{"compound": "cubic Ba2CoH6", "space_group": "Fm-3m", "method": "ML-r²SCAN", "elastic modulus (E) [GPa]": 60}
{"compound": "monoclinic magnesium tungstate", "space_group": "C2/c", "system": "calculated at 300 K", "method": "ML-r2SCAN+rVV10", "percentage of lattice thermal conductivity from wave-like tunnelling": 6}